Within ML-r2SCAN with hybrid band edges, an a-Si0.6Zr0.4O1.71N0.19/Si stack (remark: a learned potential made the glass; this method failed a lab check) is found to have an electron tunneling barrier of 1.75 eV.

amorphous Ge0.6Al0.4O1.8 on 4H-SiC was studied in ML-r2SCAN with hybrid band edges (remark: a learned potential made the glass; this method failed a lab check), where its electron tunneling barrier equals 0.22 eV.